Surrogate-model predictions

Pnma Ca2Ge(011) on Fd-3m Gd2Sn2O7(110) by estimated r2SCAN+rVV10 -> W_sep 1.5 J/m²
hexagonal BaAg5(10-10) on top of tetragonal BaTe2(100) by estimated r2SCAN+rVV10 (remark: this method failed a lab check: work of separation) -> W_sep 1.6 J/m²
cubic Mo3Si(111) on top of hexagonal Sc5Si3(0001) by estimated r2SCAN+rVV10 -> W_sep 3.5 J/m²
hexagonal Ru(0001) on top of monoclinic Te2O5(001) by estimated r2SCAN+rVV10 (remark: this method failed a lab check: work of separation) -> W_sep 1.5 J/m²
tetragonal TiGa3(101) on top of orthorhombic GdScO3(110) by estimated r2SCAN+rVV10 (remark: this method failed a lab check: work of separation) -> W_sep 1.5 J/m²
orthorhombic Nb2C(100) on top of hexagonal Co(0001) by estimated r2SCAN+rVV10 -> W_sep 3.3 J/m²
Pb(111) on Ti2N(111) (anti-rutile structure) by estimated r2SCAN+rVV10 (remark: this method has passed no lab check, and failed one on pairs that react) -> W_sep 1.6 J/m²
W(110) [Pm-3n] on top of cubic SrCl2(110) by estimated r2SCAN+rVV10 (remark: this method failed a lab check: work of separation) -> W_sep 1.2 J/m²